| Compound | Method | Remark | Formation energy per atom (E_form) [eV per atom] |
|---|---|---|---|
| Te62Ge25Sb13 glass | ML-r2SCAN+rVV10 | a learned potential made the glass | 0.05 |